Estimates, from a fitted model

Columns: ML-estimated lattice constant c [Å]; ML-estimated Debye temperature θ_D [kelvin]
Tb3BTeO9 (P63) 6.07, 423
H4MnSi3BrO2 (P41212) 11.90, 264